Estimated by a model fitted to DFT

Crystal  Theory  Remark  Work of separation [J/m²]
Cu(100)/HfSe3(001) interface  ML-predicted r2SCAN+rVV10  this method failed a lab check: work of separation  1.36
BaAg5(0001)/Ti2AlC(0001) interface  ML-predicted r2SCAN+rVV10  -  3.09
SmRh(111)/Pd2Si(0001) interface  ML-predicted r2SCAN+rVV10  -  3.13
AlB2-type YSi2(10-11)/Ni2B(110) interface  ML-predicted r2SCAN+rVV10  -  3.62
I4/mmm Ba2ZnN2(001) on Fm-3m PbS(110)  ML-predicted r2SCAN+rVV10  -  0.85
Pnnm CuSe2(001) on Fm-3m TiN(100)  ML-predicted r2SCAN+rVV10  -  1.13
CuAl2(110)/AuSn(0001) interface  ML-predicted r2SCAN+rVV10  -  2.56
Bi2O2Se(103)/cubic CsPbBr3(110) interface  ML-predicted r2SCAN+rVV10  -  0.39
Pm-3m FeCo(110) on P4/nmm CaHI(001)  ML-predicted r2SCAN+rVV10  this method failed a lab check: work of separation  0.39
PtGe(011)/Sb2Te3(0001) interface  ML-predicted r2SCAN+rVV10  this method failed a lab check: work of separation  0.45
P-6m2 MoP(0001) on P42/nmc Nb4O5(201)  ML-predicted r2SCAN+rVV10  -  3.95
IrO2(110)/ZrMo2(110) interface  ML-predicted r2SCAN+rVV10  -  5.16
Nb5Se4(100)/ZnTe(110) interface  ML-predicted r2SCAN+rVV10  this method failed a lab check: work of separation  0.22
F-43m BP(110) on P21/c Ca3WO6(010)  ML-predicted r2SCAN+rVV10  -  1.64
MgWO4(010)/GeSe(100) interface  ML-predicted r2SCAN+rVV10  -  0.33
Na(110)/LiTl(110) interface  ML-predicted r2SCAN+rVV10  -  0.78
Na3OCl(100)/MgF2(110) interface  ML-predicted r2SCAN+rVV10  -  0.77
MgF2(100)/FeSi(110) interface  ML-predicted r2SCAN+rVV10  -  0.4
IrGe4(10-10)/K2O(111) interface  ML-predicted r2SCAN+rVV10  this method failed a lab check: work of separation  0.73
P-3m1 Ta2C(10-10) on Fm-3m CoSi2(111)  ML-predicted r2SCAN+rVV10  -  4.75
K(110)/CdF2(111) stack  ML-predicted r2SCAN+rVV10  this method failed a lab check: a work of adhesion's change between two substrates  1.59
Y2Ti2O7(110)/Sr2SnS4(100) interface  ML-predicted r2SCAN+rVV10  -  0.84
CuAu(101)/MoSi-ended Mo3Si(001) stack  ML-predicted r2SCAN+rVV10  this method has passed no lab check, and failed one on pairs that react  3.17
TiW(100) [bcc (100)]/Ti8C5(01-12) interface  ML-predicted r2SCAN+rVV10  -  4.68
NiS(11-20)/FeNi3(110) interface  ML-predicted r2SCAN+rVV10  -  3.28
P-31c Ti6O(0001) on P-31m SrSb2O6(11-20)  ML-predicted r2SCAN+rVV10  this method failed a lab check: work of separation  5.56
P-3m1 CaMg2Sb2(0001) on R-3m Ge4As2Te7(0001)  ML-predicted r2SCAN+rVV10  -  0.45
Ru2Si(001)/PtSn(10-10) interface  ML-predicted r2SCAN+rVV10  -  2.86
RuB2(100)/Sr2NI(0001) interface  ML-predicted r2SCAN+rVV10  this method failed a lab check: work of separation  0.43
ZrH2(101)/NbB(111) interface  ML-predicted r2SCAN+rVV10  -  3.29
FeAs2(001)/CaMg2N2(0001) interface  ML-predicted r2SCAN+rVV10  -  1.3
SnO(001)/HfGeTe4(010) interface  ML-predicted r2SCAN+rVV10  -  0.24